Estimates from a network trained on simulations for materials that may not exist (not simulated directly).

ML-r2SCAN+rVV10 run on 1L ZrS3 supported on Nb2CS2 finished: work of adhesion W_adh for rigid separation = 0.29 J m⁻²
ML-r2SCAN+rVV10 run on monolayer HfS2 on Ag(111) finished: work of adhesion W_adh for rigid separation = 0.74 J m⁻²
ML-r2SCAN+rVV10 run on monolayer α-In2Se3 (tetrahedral In down) on NbN(100) finished: work of adhesion W_adh for rigid separation = 1.47 J m⁻²
ML-r2SCAN+rVV10 run on 1L MoTe2 supported on Pb(111) finished: work of adhesion W_adh for rigid separation = 0.43 J m⁻²